Estimated by a model fitted to DFT

{"compound": "cubic Pb(111)/W(111) [Im-3m] junction", "method": "surrogate r2SCAN+rVV10", "work of separation W_sep [J m⁻²]": 2.7}
{"compound": "trigonal Ta2C(10-10)/orthorhombic CaPtO3(001) junction", "method": "surrogate r2SCAN+rVV10", "remark": "this method failed a lab check: work of separation", "work of separation W_sep [J m⁻²]": 4.4}
{"compound": "HfO2(010) [Pbca]/tetragonal Bi2O2Se(103) junction", "method": "surrogate r2SCAN+rVV10", "work of separation W_sep [J m⁻²]": 1.4}
{"compound": "hexagonal ScB2(11-20)/hexagonal MoC(10-10) junction", "method": "surrogate r2SCAN+rVV10", "work of separation W_sep [J m⁻²]": 4.5}
{"compound": "orthorhombic GeSe(001)/hexagonal PbI2(0001) junction", "method": "surrogate r2SCAN+rVV10", "work of separation W_sep [J m⁻²]": 0.2}
{"compound": "hexagonal AlN(0001)A/rhombohedral MoS2(0001) junction", "method": "surrogate r2SCAN+rVV10", "work of separation W_sep [J m⁻²]": 0.6}
{"compound": "trigonal Ti2O(10-10)/rhombohedral RbSmSe2(10-14) junction", "method": "surrogate r2SCAN+rVV10", "remark": "this method failed a lab check: work of separation", "work of separation W_sep [J m⁻²]": 1.9}
{"compound": "cubic Pb(100)/cubic MgTe2(100) junction", "method": "surrogate r2SCAN+rVV10", "remark": "this method failed a lab check: work of separation", "work of separation W_sep [J m⁻²]": 0.4}
{"compound": "Cr(110)/TaB(111) (CrB structure) interface", "method": "surrogate r2SCAN+rVV10", "remark": "this method has passed no lab check, and failed one on pairs that react", "work of separation W_sep [J m⁻²]": 4.4}
{"compound": "cubic CsF(110)/orthorhombic RbO(011) junction", "method": "surrogate r2SCAN+rVV10", "work of separation W_sep [J m⁻²]": 0.3}
{"compound": "hexagonal Er(0001)/rhombohedral RbLuS2(0001) junction", "method": "surrogate r2SCAN+rVV10", "remark": "this method failed a lab check: work of separation", "work of separation W_sep [J m⁻²]": 0.3}
{"compound": "tetragonal ZnGa2Te4(100)/orthorhombic FeSe2(101) junction", "method": "surrogate r2SCAN+rVV10", "work of separation W_sep [J m⁻²]": 0.5}